formula & symmetry & method & predicted VBM–CBM gap [eV] \\
\hline
Zn3Ga2Sn4Au4 & Cmmm & ML-HSE06 hybrid DFT & 0.00 \\
C$_{13}$H$_{14}$OS & No. 2 & ML-HSE06 hybrid DFT & 3.75 \\
Ag$_2$Cu$_2$Cl$_5$ & No. 11 & ML-HSE06 hybrid DFT & 0.00 \\
NaAl(SeO$_3$)$_2$ & No. 62 & ML-HSE06 hybrid DFT & 5.66 \\
AgBa$_5$BiZn$_3$Ge$_5$O$_{21}$ & No. 3 & ML-HSE06 hybrid DFT & 1.91 \\
Zn$_2$O(CN$_2$) & No. 115 & ML-HSE06 hybrid DFT & 3.42 \\
GeVO$_4$ & No. 13 & ML-HSE06 hybrid DFT & 2.66 \\
GdTaO4 & P2/c & ML-GW (G0W0@r2SCAN) & 6.21 \\
CsBaBiTeO6 & F-43m & ML-HSE06 hybrid DFT & 2.54 \\
Rb3SrZn2F9 & P-3m1 & ML-HSE06 hybrid DFT & 7.04 \\
SrCu$_2$S$_2$ & No. 62 & ML-HSE06 hybrid DFT & 2.08 \\
Rb7Ba7V8FeF47 & Cm & ML-HSE06 hybrid DFT & 2.72 \\
Sr$_2$Hf$_7$C$_7$O$_2$ & No. 139 & ML-HSE06 hybrid DFT & 0.00 \\
Fr$_2$LiCl$_3$ & No. 63 & ML-DD-r2SCANH with spin-orbit coupling & 7.90 \\
RbCaTiSbO$_6$ & No. 47 & ML-HSE06 hybrid DFT & 3.59 \\
PbCd$_2$Br$_6$ & No. 12 & ML-HSE06 hybrid DFT & 3.71 \\
YCrTe & No. 129 & ML-HSE06 hybrid DFT & 0.00 \\
Cs$_4$ZnBi$_2$ & No. 20 & ML-HSE06 hybrid DFT & 1.04 \\
RbSrZnCl$_5$ & No. 2 & ML-HSE06 hybrid DFT & 6.02 \\
In$_{17}$Al$_{18}$SiP$_{36}$ & No. 6 & ML-HSE06 hybrid DFT & 0.09 \\
LaMnSiO5 & C2/c & ML-HSE06 hybrid DFT & 3.34 \\
C20H11ClN2O2 & P-1 & ML-HSE06 hybrid DFT & 2.61 \\
Sr$_{12}$Al$_7$Ga$_7$O$_{33}$ & No. 13 & ML-GW (G0W0@r2SCAN) & 5.95 \\
Sr$_2$EuNpSe$_6$ & No. 14 & ML-HSE06 hybrid DFT & 0.19 \\